## amorphous silica with a Mo3Sc metal gate
ML-DFT (r2SCAN) results
remark: a learned potential made the glass; this method failed a lab check
gate electrode EWF: 3.54 eV